Approximate values from a learned model for possibly hypothetical materials.

With ML-r²SCAN+rVV10, we obtain for GeTiF6 (space group C2/m) an average phonon frequency of 265 cm⁻¹.